Estimated by a model fitted to DFT

Task: estimate the estimated HSE06 result for a defect pair of Ag on the Ga site and Be on the Ga site (Ag_Ga–Be_Ga) in wurtzite gallium nitride (remark: shallow levels aren't counted).
Answer: trap depth Ec − Et (2−/1−) 1.87 eV

Task: estimate the estimated HSE06 result for a defect pair of Ta on the Mo site and the vanadium interstitial in 2H-molybdenum disulfide [P63/mmc] (remark: shallow levels aren't counted).
Answer: trap depth Ec − Et (0/1+) 0.21 eV

Q: What does surrogate HSE06 give for I on O's site next to In on Ga's site in beta-Ga2O3 [C2/m] (remark: shallow levels aren't counted)?
A: The trap depth Ec − Et (2+/3+) is 3.7 eV.

Q: What does ML-predicted HSE06 give for a defect pair of C on the Al site and Si on the Al site (C_Al–Si_Al) in θ-alumina (remark: shallow levels aren't counted)?
A: The trap depth Ec − Et (3−/2−) is 0.23 eV.

Task: estimate the surrogate HSE06 result for a defect pair of a vacant As site and the Li interstitial (Va_As–Li_i) in cubic gallium arsenide (remark: shallow levels aren't counted).
Answer: trap depth Ec − Et (0/2+) 0.83 eV

Q: What does ML-estimated HSE06 give for Ge on Si's site next to Sr on Si's site in α-quartz SiO2 [P3221] (remark: shallow levels aren't counted)?
A: The trap depth Ec − Et (1−/0) is 5.18 eV.

Q: What does ML-predicted HSE06 give for a defect pair of F on the As site and a vacant As site (F_As–Va_As) in zinc-blende aluminum arsenide [F-43m] (remark: shallow levels aren't counted)?
A: The trap depth Ec − Et (1+/2+) is 1.51 eV.

Task: estimate the estimated HSE06 result for a defect pair of substitutional Te and the Li interstitial (Te_Ge–Li_i) in germanium-I (remark: shallow levels aren't counted).
Answer: trap depth Ec − Et (1+/3+) 0.31 eV